Output of a DFT surrogate for possibly hypothetical materials (not simulated directly).

Task: estimate the ML-r²SCAN+rVV10 result for a film of TeO2 (101) on cubic GeTe (111) (remark: this method failed a lab check).
Answer: work of separation 0.46 J m⁻²

Task: estimate the ML-r²SCAN result for a (10-14)-oriented surface of Pd3AgSb8 (R-3).
Answer: WF 4.57 eV